Learned estimates of DFT results for known or invented materials.

ML-DFT-HSE06 run on TiGe₂F₉ (P1̄), Nb_Ti (remark: further charges may be stable) finished: (+/0) CTL above the VBM = 2.81 eV